Estimated by a model fitted to DFT

At the estimated r²SCAN+rVV10 level, γ′-Cu3Al(100)/c-BN(111)B (remark: this method failed a lab check: work of separation) shows a work of separation W_sep of 2.02 J/m^2.

According to estimated r²SCAN+rVV10, tetragonal FePd(101)/tetragonal CuAu(110) has a work of separation W_sep of 3.03 J/m^2.

At the estimated r²SCAN+rVV10 level, cubic CdTe(110)/cubic Cu3VS4(110) shows a work of separation W_sep of 0.52 J/m^2.

At the estimated r²SCAN+rVV10 level, cubic Ta3Al2C(110)/CaFe2O4-type SrY2O4(001) (remark: this method failed a lab check: work of separation) shows a work of separation W_sep of 2.02 J/m^2.